All values below are estimates from a machine-learned model of what the named method would give, not calculations or measurements. Some random noise has been added.

The predicted film-substrate work of separation (including relaxation, with the impurity remaining on the surface where it is more stable) for a film of Be(0001) on rock salt-structured KBr(110) with 7.7e14 oxygen atoms per square centimetre at the interface (remark: this method failed a lab check: a work of adhesion's change between two substrates), using estimated r2SCAN+rVV10, is 0.52 J/m2.
The relaxed work of adhesion that estimated DFT-r2SCAN assigns to the CoAl(110)/V-ended aluminium diboride-structured VB₂(0001) stack with 9.4 atoms of phosphorus per square nanometre between the layers (remark: not checked against measurements) is 2.8 J/m2.
Question: For ζ-Fe2N-structured Mo₂C(111) coated with TiN(001), with boron at a coverage of 0.56 ML at the boundary (remark: not checked against measurements), what is the interfacial work of separation (both surfaces relaxed, impurity retained by the one that binds it more strongly) in estimated DFT-r2SCAN? Answer: about 1.2 J/m2.
Note that the estimated r2SCAN+rVV10 work of separation for the W(110)/rock salt-structured HfC(001) junction incorporating fluorine at a coverage of 0.92 ML (remark: this method has passed no lab check, and failed one on pairs that react) is 1.35 J/m2.
